cubic CdS (111)A deposited on NbBO₄ (100) / ML-r2SCAN+rVV10 with HSE06 band edges / valence band offset of CdS with respect to NbBO₄: 2.7 eV
CaSe (100) deposited on Li₃P (0001) / ML-r2SCAN+rVV10 with HSE06 band edges / valence band offset of CaSe with respect to Li₃P: -1.1 eV
ZnO₂H₂ (001) deposited on ZnIn₂Te₄ (100) / ML-r2SCAN+rVV10 with HSE06 band edges / valence band offset of ZnO₂H₂ with respect to ZnIn₂Te₄: -2.5 eV
SnSb₂Te₄ (0001) deposited on CdBr₂ (0001) [4H polytype] / ML-r2SCAN+rVV10 with HSE06 band edges / valence band offset of SnSb₂Te₄ with respect to CdBr₂: 3.3 eV
SrIn₂O₄ (001) deposited on InP (100), coincidence cell 2 / ML-r2SCAN+rVV10 with HSE06 band edges / valence band offset of SrIn₂O₄ with respect to InP: -2.2 eV
I-42d MgGeAs2(001) on Fm-3m Li2Te(111) / ML-r2SCAN+rVV10 with HSE06 band edges / valence band offset of MgGeAs₂ with respect to Li₂Te: 0.7 eV
I4/mmm Ba2PbO4(110) on P42/nmc HfO2(101) / ML-r2SCAN+rVV10 with HSE06 band edges / valence band offset of Ba₂PbO₄ with respect to HfO₂: 0.4 eV
PbI₂ (0001) [4H polytype] deposited on HfGeO₄ (001) / ML-r2SCAN+rVV10 with HSE06 band edges / valence band offset of PbI₂ with respect to HfGeO₄: 2.3 eV
KZnF₃ (100) deposited on hexagonal ZnS (10-10) [4H polytype] / ML-r2SCAN+rVV10 with HSE06 band edges / valence band offset of KZnF₃ with respect to ZnS: -2.1 eV
Pnma MoO3(100) on Pna21 MgGeN2(100) / ML-r2SCAN+rVV10 with HSE06 band edges / valence band offset of MoO₃ with respect to MgGeN₂: -1.6 eV
Pnma MoO3(100) on Pa-3 PtP2(110), fit 2 / ML-r2SCAN+rVV10 with HSE06 band edges / valence band offset of MoO₃ with respect to PtP₂: -2.1 eV
Mg₃Sb₂ (0001) deposited on As₂Te₃ (001) / ML-r2SCAN+rVV10 with HSE06 band edges / valence band offset of Mg₃Sb₂ with respect to As₂Te₃: 0.5 eV
InP (110) deposited on tetragonal ZrO₂ (001) / ML-r2SCAN+rVV10 with HSE06 band edges / valence band offset of InP with respect to ZrO₂: 3.2 eV
Ba₃Nb₂O₈ (0001) deposited on rhombohedral Al₂O₃ (0001) / ML-r2SCAN+rVV10 with HSE06 band edges / valence band offset of Ba₃Nb₂O₈ with respect to Al₂O₃: -0.2 eV
GaP (110) deposited on HfSiO₄ (101) / ML-r2SCAN+rVV10 with HSE06 band edges / valence band offset of GaP with respect to HfSiO₄: 2.5 eV
RbLaS₂ (0001) deposited on hexagonal CdS (10-10) / ML-r2SCAN+rVV10 with HSE06 band edges / valence band offset of RbLaS₂ with respect to CdS: 2.2 eV
Sr₂PdO₃ (001) deposited on Li₂AgSb (110) / ML-r2SCAN+rVV10 with HSE06 band edges / valence band offset of Sr₂PdO₃ with respect to Li₂AgSb: -2.1 eV
BiOBr (001) deposited on AlO₂H (100) / ML-r2SCAN+rVV10 with HSE06 band edges / valence band offset of BiOBr with respect to AlO₂H: 0.0 eV
Fm-3m GeTe(110) on Pnma YScO3(100) / ML-r2SCAN+rVV10 with HSE06 band edges / valence band offset of GeTe with respect to YScO₃: 3.8 eV
C2/c SrGa4O7(110) on Pbca PdS2(001) / ML-r2SCAN+rVV10 with HSE06 band edges / valence band offset of SrGa₄O₇ with respect to PdS₂: -1.9 eV
RuGa₂ (001) deposited on Sr₂Si (100), coincidence cell 2 / ML-r2SCAN+rVV10 with HSE06 band edges / valence band offset of RuGa₂ with respect to Sr₂Si: 0.8 eV
Pnma Na2S5(011) on Cmcm BaZnOS(001) / ML-r2SCAN+rVV10 with HSE06 band edges / valence band offset of Na₂S₅ with respect to BaZnOS: -0.5 eV
C2/m As2Te3(001) on Fm-3m PbS(110) / ML-r2SCAN+rVV10 with HSE06 band edges / valence band offset of As₂Te₃ with respect to PbS: -0.1 eV
TiO₂ (110) (P4₂/mnm) deposited on Te₂O₅ (100), coincidence cell 3 / ML-r2SCAN+rVV10 with HSE06 band edges / valence band offset of TiO₂ with respect to Te₂O₅: 0.4 eV